Estimates for ideal, clean interfaces

When HfW2(100)/LaPb3(100) is calculated with ML-predicted r2SCAN+rVV10, the work per unit area to separate the interface into two free surfaces is 2.81 J m⁻².

We ran ML-predicted r2SCAN+rVV10 on Ba2Nb5O9(001)/SnO(001) (remark: this method failed a lab check: work of separation) and found that its work per unit area to separate the interface into two free surfaces is 0.71 J m⁻².

We ran ML-predicted r2SCAN+rVV10 on CuBr(110)/ZnSiAs2(110) and found that its work per unit area to separate the interface into two free surfaces is 0.9 J m⁻².

When AlAs(110)/Sb2Se3(100) is calculated with ML-predicted r2SCAN+rVV10, the work per unit area to separate the interface into two free surfaces is 0.45 J m⁻².

When Hf2S(0001)/SrZn2P2(0001) is calculated with ML-predicted r2SCAN+rVV10 (remark: this method failed a lab check: work of separation), the work per unit area to separate the interface into two free surfaces is 2.59 J m⁻².

When Pt(111)/Ir4Si5(100) is calculated with ML-predicted r2SCAN+rVV10, the work per unit area to separate the interface into two free surfaces is 3.53 J m⁻².

We ran ML-predicted r2SCAN+rVV10 on NiAl(110)/MoN(11-20) and found that its work per unit area to separate the interface into two free surfaces is 2.91 J m⁻².

We ran ML-predicted r2SCAN+rVV10 on Im-3m Mo(100) on P-3m1 ZrS2(0001) (remark: this method failed a lab check: work of separation) and found that its work per unit area to separate the interface into two free surfaces is 2.42 J m⁻².

When IrO2(110)/K2Se3(110) is calculated with ML-predicted r2SCAN+rVV10 (remark: this method failed a lab check: work of separation), the work per unit area to separate the interface into two free surfaces is 1.18 J m⁻².

When Cmcm BaPd(111) on P63/mmc Ti2AlN(0001) is calculated with ML-predicted r2SCAN+rVV10, the work per unit area to separate the interface into two free surfaces is 2.54 J m⁻².

We ran ML-predicted r2SCAN+rVV10 on Be(0001)/B6As(01-12) (remark: this method failed a lab check: work of separation) and found that its work per unit area to separate the interface into two free surfaces is 2.67 J m⁻².

When I-4 ZnAl2Se4(001) on Pnma CaSnO3(010) is calculated with ML-predicted r2SCAN+rVV10, the work per unit area to separate the interface into two free surfaces is 1.64 J m⁻².

When C2/m Pt3Si(10-1) on Pm-3m ZrRh3(110) is calculated with ML-predicted r2SCAN+rVV10, the work per unit area to separate the interface into two free surfaces is 4.67 J m⁻².

When TiAl(110)/SrGa4(101) is calculated with ML-predicted r2SCAN+rVV10, the work per unit area to separate the interface into two free surfaces is 2.32 J m⁻².

We ran ML-predicted r2SCAN+rVV10 on Cmcm VB(001) on Fd-3m ZnGa2O4(110) (remark: this method failed a lab check: work of separation) and found that its work per unit area to separate the interface into two free surfaces is 2.26 J m⁻².

We ran ML-predicted r2SCAN+rVV10 on Co2Al9(001)/TaNi2(001) and found that its work per unit area to separate the interface into two free surfaces is 4.5 J m⁻².

When P63/mmc Pt2Si3(0001) on P-3m1 TiSe2(0001) is calculated with ML-predicted r2SCAN+rVV10, the work per unit area to separate the interface into two free surfaces is 0.72 J m⁻².

When fcc Co(111)/Si(111) is calculated with ML-predicted r2SCAN+rVV10 (remark: this method failed a lab check: work of separation), the work per unit area to separate the interface into two free surfaces is 3.48 J m⁻².

We ran ML-predicted r2SCAN+rVV10 on Pnma SrRuO3(010) on I4/mmm TiAl3(001) and found that its work per unit area to separate the interface into two free surfaces is 4.83 J m⁻².

We ran ML-predicted r2SCAN+rVV10 on CuAu3(100)/ZnAl2Se4(001) (remark: this method failed a lab check: work of separation) and found that its work per unit area to separate the interface into two free surfaces is 1.45 J m⁻².

When Li(111)/Ta2Si(112) is calculated with ML-predicted r2SCAN+rVV10, the work per unit area to separate the interface into two free surfaces is 2.34 J m⁻².

We ran ML-predicted r2SCAN+rVV10 on La2BiO2(103)/FePt(001) and found that its work per unit area to separate the interface into two free surfaces is 2.1 J m⁻².

When Ta2Te3(20-1)/ThTe(111) is calculated with ML-predicted r2SCAN+rVV10, the work per unit area to separate the interface into two free surfaces is 1.47 J m⁻².

When tetragonal BaTiO3(210)/CuGaTe2(110) is calculated with ML-predicted r2SCAN+rVV10, the work per unit area to separate the interface into two free surfaces is 0.82 J m⁻².

When δ-NbN(100)/TbNiSb(100) is calculated with ML-predicted r2SCAN+rVV10 (remark: this method failed a lab check: work of separation), the work per unit area to separate the interface into two free surfaces is 1.87 J m⁻².

We ran ML-predicted r2SCAN+rVV10 on As(0001)/BaF2(111) (remark: this method failed a lab check: work of separation) and found that its work per unit area to separate the interface into two free surfaces is 0.24 J m⁻².

We ran ML-predicted r2SCAN+rVV10 on MgAu(110)/LaYO3(001) (remark: this method failed a lab check: work of separation) and found that its work per unit area to separate the interface into two free surfaces is 1.12 J m⁻².

When V8N(110)/LaSeF(10-10) is calculated with ML-predicted r2SCAN+rVV10 (remark: this method failed a lab check: work of separation), the work per unit area to separate the interface into two free surfaces is 1.16 J m⁻².

When Ti3Al(0001)/SiTe2(0001) is calculated with ML-predicted r2SCAN+rVV10, the work per unit area to separate the interface into two free surfaces is 2.56 J m⁻².

When RbLuS2(0001)/AlAs(110) is calculated with ML-predicted r2SCAN+rVV10, the work per unit area to separate the interface into two free surfaces is 0.22 J m⁻².

We ran ML-predicted r2SCAN+rVV10 on TiSb2(110)/InPS4(100) (remark: this method failed a lab check: work of separation) and found that its work per unit area to separate the interface into two free surfaces is 1.16 J m⁻².

We ran ML-predicted r2SCAN+rVV10 on I4/mmm TiH2(101) on P63/mmc Er(10-11) and found that its work per unit area to separate the interface into two free surfaces is 2.25 J m⁻².